According to ML-r²SCAN, Ti3RhB4 [C2/m, No. 12] has a predicted energy gap of 0.00 eV.
At the ML-r²SCAN level, BeMoO4 [F-43m] shows a predicted energy gap of 4.65 eV.
At the ML-r2SCANh level, SmHTe [P6_3/mmc, No. 194] (remark: 4f levels left out) shows a predicted energy gap of 2.37 eV.
According to ML-r²SCAN, Co8BeIn5 [Cmmm, No. 65] has a predicted energy gap of 0.00 eV.
According to ML-r²SCAN, MgPtZn4 [F-43m, No. 216] has a predicted energy gap of 0.00 eV.
According to ML-r²SCAN, KBa2P [R-3m] has a predicted energy gap of 0.00 eV.
According to ML-r²SCAN, Ti2Ag [P42/mnm] has a predicted energy gap of 0.00 eV.
At the ML-r²SCAN level, LaTi6In3ReN5 [P4mm, No. 99] shows a predicted energy gap of 0.00 eV.
According to ML-r²SCAN, Ba16Sn3Rh4O4 [F-43m, No. 216] has a predicted energy gap of 0.00 eV.
At the ML-r2SCAN+rVV10 level, N2H6O2 [P2_1/c, No. 14] shows a predicted energy gap of 5.22 eV.
At the ML-r²SCAN level, Ag14AuGa [Amm2] shows a predicted energy gap of 0.00 eV.
According to ML-r²SCAN, K2NbSe3O12 [R-3m, No. 166] has a predicted energy gap of 0.00 eV.
According to ML-r2SCAN+rVV10, C5H4 [I-42m, No. 121] has a predicted energy gap of 3.76 eV.
According to ML-r2SCAN+rVV10, Al2VBO6 [Pnma, No. 62] has a predicted energy gap of 0.95 eV.
According to ML-r²SCAN, Ca5CoSeS5 [Pmmm, No. 47] has a predicted energy gap of 1.12 eV.
According to ML-PBEsol, Sr2La8ZrPd8Sb9S2 [I-4m2, No. 119] has a predicted energy gap of 0.00 eV.
According to ML-r²SCAN, Sr2Ga9CoPt3 [Fmm2] has a predicted energy gap of 0.00 eV.
According to ML-r2SCAN+rVV10, SnC12P6H8Cl2 [P-1, No. 2] has a predicted energy gap of 2.43 eV.
At the ML-r2SCAN+rVV10 level, Li3Ir2In3 [R3m, No. 160] shows a predicted energy gap of 0.00 eV.
At the ML-r²SCAN level, Sc5Ti2As [I4/mcm, No. 140] shows a predicted energy gap of 0.00 eV.
According to ML-r²SCAN, CaCuGa [Pm-3m, No. 221] has a predicted energy gap of 0.00 eV.
At the ML-r²SCAN level, Na2YF5 [Cmcm, No. 63] shows a predicted energy gap of 7.27 eV.
According to ML-r2SCAN+rVV10, Li2ZrWO6 [P2_1/c, No. 14] has a predicted energy gap of 3.27 eV.
According to ML-r²SCAN, HfV4O12 [Pbcn, No. 60] has a predicted energy gap of 2.93 eV.